Compound; Symmetry; Case; Theory; Formation energy [eV]
Sn6Ga; No. 166; neutral point defect V_Ga, Ga-rich; ML-DFT-r2SCAN; 0.95
Ca2Zn(PO4)2; P-1; neutral Ca vacancy, Ca-rich; ML-r²SCAN+U; 11.12
Sr3Pt2Pd; No. 62; neutral point defect V_Pt, Pt-rich; ML-DFT-r2SCAN; 1.54
SrSn2O6; P-31m; neutral O vacancy, O-rich; ML-DFT-r2SCAN; 1.33
Ba4Sc3MoSe3O8; No. 62; neutral point defect V_Se, Se-rich; ML-r²SCAN+rVV10; 3.62
Ba2ScWO6; No. 225; neutral point defect V_O, O-rich; ML-DFT-r2SCAN; 6.51
Rb2Mo3O9(SeO3); P31c; neutral O vacancy, O-rich; ML-DFT-r2SCAN; 2.31
Ba2CaAg2; No. 127; neutral point defect V_Ba, Ba-rich; ML-DFT-r2SCAN; 1.56
KNaLaNbO5; No. 129; neutral point defect V_Na, Na-rich; ML-r²SCAN+rVV10; 4.40
LuCu2B3Ir5; Fd-3m; neutral Ir vacancy, Ir-rich; ML-DFT-r2SCAN; 1.55
Ba2MnMoO6; Fm-3m; neutral O vacancy, O-rich; ML-DFT-r2SCAN; 4.70
C11H11NO3; No. 2; neutral point defect V_O, O-rich; ML-DFT-r2SCAN; 2.27